# Values estimated by a neural network for materials that may not exist

monoclinic C3H5CuIN3S (space group Pm) by ML-r2SCAN+rVV10 => conduction-band effective mass 4 m₀
GaAs(110)/WC interface by ML-r2SCAN => interface energy 2.6 J/m²
Ge-Se-Si glass (42 at.% Se and 15 at.% Si, balance Ge) by an ML model of a learned potential => density 4.2 g/cm3
orthorhombic LaBi2O4I (space group Pca21), 300 K by ML-r2SCAN => lattice contribution to thermal conductivity in the isotopically pure limit 3.2 W m-1 K-1
Ag(111)/Al2SiO5(001) interface by ML-r2SCAN+rVV10 (remark: this method failed a lab check) => interface separation energy 0.7 J/m²
K3NdAg2C2I4O18 (space group P-1), at 300 K by ML-r2SCAN => lattice contribution to thermal conductivity in the isotopically pure limit 0.8 W m-1 K-1
rhombohedral Hf3MgO (space group R3) by ML-r2SCAN => estimated E_gap 0.0 eV
aluminum tantalum zirconium oxide glass (Al0.7Ta0.19Zr0.11O1.745) by ML-r2SCAN+rVV10 (remark: a learned potential made the glass) => density 4.8 g/cm3
a-PTaO5/GaAs heterojunction by ML-r2SCAN with hybrid band edges (remark: a learned potential made the glass; this method failed a lab check) => electron tunneling barrier 1.5 eV
Ta19.8Ge12.6Ti1.7O41.5N24.4 glass by an ML model of a learned potential => density 6.1 g/cm3
Cd3TeS2 (space group Cc) by ML-HSE06 => electronic dielectric constant 5.9
hexagonal HfNiIr (space group P63/mmc) by ML-r2SCAN, quasi-harmonic to first order => average linear CTE at room temperature (r2SCAN) 8 10⁻⁶/K
Pt(111)/TiW(100) [bcc (100)] junction by ML-r2SCAN+rVV10 (remark: this method failed a lab check) => work of separation per unit area 5.7 J/m²
crystalline Ca3Au on amorphous Al2O3 with 4.5 O/nm² between them by ML-r2SCAN (remark: a learned potential made the glass) => work of adhesion W_ad for rigid separation 2.6 J/m²
rhombohedral Na3BiSe3 (space group R3c) by ML-r2SCAN => r2SCAN high-frequency relative permittivity 6.0
tetragonal Cs8Th3TcI8Br16 (space group I4mm), (103) slab by ML-r2SCAN+rVV10 => γ_surf 0.2 J/m²